{"compound": "a-Ge15Si11Se74 (at.%)", "method": "ML-r²SCAN", "remark": "a learned potential made the glass", "low-frequency dielectric constant": 6.92}
{"compound": "junction between InAs0.6875P0.3125 and AlSb (substrate: In0.375Ga0.625As(001))", "method": "ML-HSE06 + spin-orbit coupling", "remark": "this method failed a lab check", "VBO (InAs0.6875P0.3125 − AlSb) [eV]": -0.51}
{"compound": "MnAsHS2O2", "space_group": "R-3", "method": "ML-r2SCAN and HSE06", "low-frequency dielectric constant": 8.1}
{"compound": "zinc blende-structured SiC (110)–Ca (001) interface", "method": "ML-r2SCAN+rVV10 with HSE06 band edges", "ΦBn [eV]": 0.61}
{"compound": "In3Ga2TeAs3P2", "space_group": "Pnma", "method": "ML-r²SCAN", "ε∞ (r2SCAN)": 12.2}
{"compound": "1L InSe supported on Ti2CCl2", "method": "ML-r2SCAN+rVV10", "Wad (unrelaxed) [J/m^2]": 0.22}
{"compound": "Ba3MoN4", "space_group": "Pmn21", "system": "antisite molybdenum on the barium sublattice", "method": "ML-r2SCAN with HSE06 band edges", "remark": "further charges may be stable", "(0/+) charge transition level above the VBM [eV]": 2.40}
{"compound": "a-Si0.8Ta0.2O1.072N0.685", "method": "an ML model of a learned potential", "volumetric mass density [g/cc]": 3.82}
{"compound": "Sr3SbN", "space_group": "P63/mmc", "system": "temperature: 300", "method": "ML-r2SCAN+rVV10", "average lattice thermal conductivity κL at 300 K without isotope scattering (Boltzmann transport equation, r2SCAN) [W/(m·K)]": 2.73}
{"compound": "junction between GaAs and Al0.5Ga0.5Sb (substrate: InAs(001))", "method": "ML-HSE06 + spin-orbit coupling", "remark": "this method failed a lab check", "CBO (Al0.5Ga0.5Sb − GaAs) [eV]": 1.11}
{"compound": "Zr2InCo3Pd6O18", "space_group": "P21/m", "method": "ML-r2SCAN+U", "formation energy per atom [eV atom⁻¹]": -1.48}
{"compound": "Y2Au/Si (111) interface, with Ga segregated at the interface", "method": "ML-r²SCAN", "interfacial energy [J/m^2]": -0.34}
{"compound": "Nd28C2O41", "space_group": "P-1", "method": "ML-HSE", "formation energy per atom [eV atom⁻¹]": -3.30}
{"compound": "PbSe (100)/Lu2O3 (100) heterojunction", "method": "ML-r2SCAN+rVV10 with HSE06 band edges", "VBO (PbSe − Lu2O3) [eV]": 2.84}
{"compound": "ZrZn2/O-terminated diamond (111) interface", "method": "ML-r²SCAN", "interfacial energy [J/m^2]": -5.32}
{"compound": "a-(SnO2)0.88(Ga2O3)0.047(SiO2)0.073", "method": "ML-r2SCAN+rVV10", "remark": "a learned potential made the glass", "ΔEf [eV atom⁻¹]": -1.82}